Surrogate-model predictions

ML-predicted r²SCAN+rVV10 run on tetragonal Ta2Si(211) on top of hexagonal Ti5Si3(10-11) finished: work per unit area to separate the interface into two free surfaces = 3.99 J/m2
ML-predicted r²SCAN+rVV10 run on tetragonal Pd4Se(110) on top of orthorhombic PdGe(011) finished: work per unit area to separate the interface into two free surfaces = 3.37 J/m2
ML-predicted r²SCAN+rVV10 run on hexagonal Nb5N6(0001) on top of orthorhombic GeSe(100) (remark: this method failed a lab check: work of separation) finished: work per unit area to separate the interface into two free surfaces = 1.78 J/m2
ML-predicted r²SCAN+rVV10 run on tetragonal HfSiO4(100) on top of orthorhombic YF3(010) finished: work per unit area to separate the interface into two free surfaces = 0.84 J/m2